formula	symmetry	functional	remark	result
amorphous zinc tungsten silicon oxide (W/(Zn+W+Si) = 0.1, Si/(Zn+W+Si) = 0.1)	-	ML-r²SCAN+rVV10	a learned potential made the glass	density ρ 5.53 g/cm^3
amorphous Se1O1.71N0.19 on GaAs	-	ML-r²SCAN with hybrid band edges	a learned potential made the glass; this method failed a lab check	electron tunneling barrier 1.48 eV
Mg8Sc10CoNi	P4/mmm	ML-r²SCAN	-	formation enthalpy -0.09 eV atom⁻¹
BaCaSn2Ge2	P-3m1	ML-r²SCAN	-	Drude plasma frequency 2.50 eV